ML-r2SCAN and r2SCAN+rVV10 predicts that Ag₂Se in C2/m has a static dielectric constant of 13.5.